These notes report only estimates from a machine-learned model of what the named methods would give, not calculations or measurements. Some random noise has been added.

For the pair stabilization energy (energy saved by combining two neutral defects into a neutral complex) for Sb substituting for O and the Pd_i defect side by side in La2O3, the ML-estimated HSE06 value is about 3.4 eV.
The table lists the ML-estimated HSE06 pair binding energy (energy of the isolated neutral defects minus that of the neutral pair) for the 1NN complex of Si occupying one P site with Au at an interstitial site in zinc-blende GaP as 1.0 eV.
Density functional theory with ML-estimated HSE06 puts the neutral binding energy (referenced to the two isolated neutral defects, positive if pairing is favoured) for the V_W defect as a nearest neighbour of a single Bi atom replacing S in monolayer WS2 at 1.6 eV.
Going by ML-estimated HSE06, the neutral binding energy (referenced to the two isolated neutral defects, positive if pairing is favoured) for one O atom in an interstitial position with Cu at a site normally held by Si as its nearest neighbour in ZrSiO4 should be 1.24 eV.
Modelling the nearest-neighbour pair of one F atom in an interstitial position and a single vanadium atom replacing La in La2O3 with ML-estimated HSE06, one finds that the pair stabilization energy (energy saved by combining two neutral defects into a neutral complex) is 4.6 eV.
In the ML-estimated HSE06 description of a defect pair in MgO (Fm-3m) with one Ni atom in an interstitial position next to the B_i defect (remark: all defects neutral), the pair binding energy is 3.16 eV.
